formula	functional	Gibbs energy of GB segregation [eV]
Au in Ni at 850 K	ML-DFT (r2SCAN)	-0.6